These calculated values have been blurred a little, so none is exact

Compound & Case & Theory & Migration barrier (along [0 0 1]) [eV] \\
\hline
rutile GeO2 & +2 state of the interstitial Mo atom, unpaired electrons: 2 & approximate r2SCAN & 2.12 \\